Sc$_8$Be$_3$Al$_4$P$_{12}$S$_3$ (Pmn2$_1$), carriers: holes by ML-HSE06 with spin-orbit coupling where it matters, averaged at 300 K, over all directions -> average hole effective mass (HSE06) 0.43 m0
SrO (Fm-3m), interstitial strontium diffusion, ion charge: 2, path: the easiest by ML-HSE06 on a learned potential's paths -> migration barrier 0.54 eV